Ta2Nb6O3F (Immm) / ML-HSE06 / predicted bandgap 0.00 eV
Ti3Mn3In8I24 (P-1, no. 2) / ML-r2SCAN+U+rVV10 / predicted bandgap 0.83 eV
K2TlAlF6 (Fm-3m, no. 225) / ML-HSE06 / predicted bandgap 6.44 eV
CaZnTi2 (P4/mmm, no. 123) / ML-r2SCAN / elastic shear modulus 34.2 GPa